Source of all values: a machine-learned model estimating the named method's output, not calculations or measurements. Some random noise has been added.

For a substitutional Zn atom located at the Si(001)/ScNiGa2 boundary (remark: an idealized interface), the ML-r2SCAN best-site segregation energy (interface minus semiconductor interior) is -1.8 eV.
Modelling As occupying one Si site at the interface between amorphous Zr0.9Y0.1O1.95 and Si(001) (remark: an idealized interface; a learned potential made the glass) with ML-r2SCAN, one finds that the interfacial segregation energy (energy at the preferred interface site, taking the semiconductor interior as zero) is -0.4 eV.
For Na at an interstitial site at the interface of amorphous Al2O3 on Si(001) (remark: an idealized interface; a learned potential made the glass), the interfacial segregation energy (energy at the preferred interface site, taking the semiconductor interior as zero) at the ML-r2SCAN level of theory is -3.0 eV.
The value we adopt for the ML-r2SCAN segregation energy per atom (most stable interface position minus a position inside the semiconductor) of the Ti2Cu3/Si(110) interface with S at an interstitial site (remark: an idealized interface) is -2.6 eV.
Estimated dopant segregation energy (best interface site relative to the semiconductor interior, negative if the interface is preferred) for one In atom in place of a host Si atom at the Si(001) face beneath a layer of TiNi2Ga (remark: an idealized interface) (ML-r2SCAN): -1.2 eV.
System: a single Ge atom replacing Si sitting between the Pd3B (relaxed from COD 1511295) film and the Si(001) surface (remark: an idealized interface); functional: ML-r2SCAN; minimum segregation energy (interface minus semiconductor interior, at the most favourable site): 0.0 eV.
For the interfacial segregation energy for an interface between CaGe and Si(110) containing Ta at an interstitial site (remark: an idealized interface), the ML-r2SCAN value is -1.1 eV.
Note on one Se atom in place of a host Ge atom at the interface of Ge(001) with an overlayer of NiGe (remark: an idealized interface): solute segregation energy (energy with the dopant at its preferred interface site less that with it in the semiconductor) with ML-r2SCAN is -2.3 eV.
Using ML-r2SCAN, we find that the best-site segregation energy (interface minus semiconductor interior) for the LaSn3/Si(110) interface with a substitutional Bi atom (remark: an idealized interface) is -2.1 eV.
The ML-r2SCAN data give the solute segregation energy (energy with the dopant at its preferred interface site less that with it in the semiconductor) for Mg occupying one Si site at the Si(110) face beneath a layer of V3Pd (remark: an idealized interface) as -3.0 eV.
Density functional theory with ML-r2SCAN puts the interface segregation energy (lowest-energy interface site minus semiconductor bulk site) for a single Sc interstitial at the boundary between Si(111) and a film of CoSi2 (remark: an idealized interface) at -0.8 eV.
ML-r2SCAN puts the bulk-to-interface segregation energy for substitutional Ga on the Si site at the boundary between SiGe(110) and a film of Ti5Ge3 (remark: an idealized interface) at -0.68 eV.
Result for Mg at a site normally held by Ge sitting between the Ru film and the Ge(110) surface (remark: an idealized interface), ML-r2SCAN level, segregation energy per dopant atom: -2.0 eV.
